| formula | space group | functional | result |
|---|---|---|---|
| Na6MnI8 | No. 225 | ML-r²SCAN+rVV10 | hole effective mass m_h* 1.90 m0 |
| Ta2VW3(001) | No. 123 | ML-GGA-PBEsol | workfunction 3.96 eV |